In place of calculations or measurements, all entries below give a machine-learned model's estimate of what the named method would yield. Some random noise has been added.

Turning to Ag(111) on IrO2(100) (rutile structure) with S at a dose of 7.1e14 cm^-2 trapped beneath the film (remark: this method has passed no lab check, and failed one on pairs that react), the ML-estimated r2SCAN+rVV10 separation energy per unit area (after relaxation, impurity kept on the side that minimizes the energy) amounts to 1.5 J/m2.
Within ML-estimated r2SCAN, the relaxed separation work for a film of In(101) on VN(001) (rock salt structure) with 5.2e14 atoms/cm² of F at the interface (remark: not checked against measurements) comes to 0.5 J/m2.
The ML-estimated r2SCAN result for the relaxed work of adhesion of the CuZn(110)/CuAl2-type Ni2B(101) boundary decorated with 8.4 atoms of S per square nanometre (remark: not checked against measurements) is about 0.7 J/m2.
Next is NiSi(011) (MnP structure) coated with In(101), with 1.3e15 H atoms per square centimetre at the boundary (remark: this method has passed no lab check, and failed one on pairs that react), where ML-estimated r2SCAN+rVV10 puts the relaxed film-substrate work of separation at about 0.46 J/m².
ML-estimated r2SCAN+rVV10 puts the work of separation (relaxed separated slabs minus the joined interface, per unit area, with the impurity on its preferred side) for an overlayer of Ag(111) on MoSi2(001) (molybdenum disilicide structure) with 7.6 N atoms per square nanometre at the buried interface (remark: this method has passed no lab check, and failed one on pairs that react) at 1.53 J/m2.
In this work, the work of separation after relaxation for the Ir(111)/Pt-ended PtCoO2(0001) (delafossite structure) boundary decorated with 10.4 atoms/nm² of H (remark: not checked against measurements) at the ML-estimated r2SCAN level is 2.7 J/m2.
This section concerns Cr(110)/LiTaO3(10-10) (lithium niobate structure) with a sheet density of 2.8e14 Zr atoms per cm² between film and substrate (remark: not checked against measurements), whose relaxed work of separation (cost per unit area of detaching the film, with the impurity on the more favourable face) in ML-estimated r2SCAN is 1.6 J/m².
The entry for NiAl(110)/rhenium diboride-type ReB2(10-10) with 5.8e14 atoms/cm² of O between film and substrate (remark: not checked against measurements) records the ML-estimated r2SCAN work of separation (relaxed separated slabs minus the joined interface, per unit area, with the impurity on its preferred side) as about 1.8 J/m².
With ML-estimated r2SCAN+rVV10, the impurity-modified work of separation for the Pd(001)/ZnO(10-10) (wurtzite structure) interface after the addition of 1.3e15 atoms/cm² of Mn (remark: this method failed a lab check: a work of adhesion's change between two substrates) is 2.47 J/m2.
For the Co(0001)-on-N-ended δ-MoN-type MoN(11-20) interface carrying H at an areal density of 9.9 nm^-2 (remark: not checked against measurements), we find the ML-estimated r2SCAN film-substrate work of separation (including relaxation, with the impurity remaining on the surface where it is more stable) to be 1.3 J/m².
Within ML-estimated r2SCAN, the relaxed work of adhesion for NiSi(111) (MnP structure) coated with Bi(0001), with Zr at 3/4 monolayer coverage at the boundary (remark: not checked against measurements) comes to about 1.4 J/m2.
Question: For Ca(001) deposited over O at a coverage of 1.88 ML on ScB2(10-11) (aluminium diboride structure) (remark: this method has passed no lab check, and failed one on pairs that react), what is the relaxed adhesion energy (work per area to split the interface, minimized over which surface keeps the impurity) in ML-estimated r2SCAN+rVV10? Answer: about 0.8 J/m².
With ML-estimated r2SCAN+rVV10, the work of adhesion (energy per area to part the interface into relaxed surfaces, leaving the impurity where the energy is lower) for the Al(111)/SnO2(110) (rutile structure) boundary decorated with F at an areal density of 11.6 nm^-2 (remark: this method failed a lab check: a work of adhesion's change between two substrates) is about 1.9 J/m².
Question: For the Cu(001)/Mo2C(111) (ζ-Fe2N structure) interface after the addition of B impurities at 8.2e14 cm⁻² (remark: not checked against measurements), what is the relaxed interfacial work of separation in ML-estimated r2SCAN? Answer: 2.80 J/m².
The table lists the ML-estimated r2SCAN relaxed work of adhesion for the Rh(111)-on-YF3(010) (β-YF3 structure) interface carrying 2.7 O atoms per square nanometre (remark: not checked against measurements) as 0.3 J/m2.
In the ML-estimated r2SCAN description of the Hf(0001)-on-Ta2C(01-11) (anti-CdI2 structure) interface carrying 6.7e14 C atoms per square centimetre (remark: not checked against measurements), the relaxed work of separation is about 4.4 J/m².
Here the relaxed film-substrate work of separation for the Rh(111)/Ti-ended Ti3SiC2(0001) (312 MAX structure) junction incorporating Zr at a coverage of 0.11 ML (remark: not checked against measurements) is given by ML-estimated r2SCAN as 4.4 J/m2.
